Estimates, from a fitted model

Columns: ML-estimated volume per atom [Å³]; ML-estimated volume modulus [GPa]
Rb3Fe2SO4F6 = 16.1 33
RbVAs2O8 = 15.0 35
K2PH5O6 = 11.5 27
BaLaAg0.99Cu0.01Se3 = 28 45
InPt = 19.3 140
LiCd2NaSe2O7 = 14.0 53
Mg2.73Al0.162In0.018N2 = 12.2 120
Sc4YS2 = 22 78
NaH6NO6 = 9.7 19
CeGa4NaS8 = 22 44
FePd2Sb2Pt = 17.2 140
Ba4SbRhO8 = 15.9 100
orthorhombic Sr4Ti2SnO10 (No. 64) = 13.1 140
Sc3RuP3 = 17.4 120
PtGaRu2 = 14.0 260
Fe2Hg2SF6 (Fd-3m) = 14.9 73